Predictions of a model fitted to DFT for possibly hypothetical materials.

| Compound | Symmetry | Functional | Remark | Result |
|---|---|---|---|---|
| GeSi7Zr8 | P-1, #2 | ML-r2SCAN | - | formation energy -0.95 eV/atom |
| amorphous Se83Sn17 | - | ML-r²SCAN with HSE06's shift | a learned potential made the glass; this method failed a lab check | predicted Tauc gap 1.30 eV |
| Cu3Au(111) on LaScO3(001) (orthorhombic perovskite structure) | - | ML-r²SCAN+rVV10 with HSE06 band edges | - | electron barrier 2.68 eV |
| CaNiO3Zn | P3m1, #156 | ML-HSE06 | without LO-TO splitting | highest zone-center phonon frequency 599 cm-1 |
| amorphous SiO2/HfO2 with a mixed-oxide dipole layer (75% Ag, 25% Sc) | - | ML-r2SCAN | a learned potential made the glass; this method failed a lab check; the HfO2 is largely crystalline | threshold shift -0.853 V |
| Mg14InCrO16 | Pmmm | ML-r²SCAN+U | - | hole mass 3.5 m_e |
| a-HfO2 with a Ta3Cr overlayer | - | ML-r2SCAN | a learned potential made the glass | unrelaxed work of separation 3.30 J/m² |
| Pm-3m TbZn(100) on Pnma SrZrO3(010) | - | ML-r²SCAN+rVV10 with HSE06 band edges | this method failed a lab check; 4f levels left out | electron barrier 0.72 eV |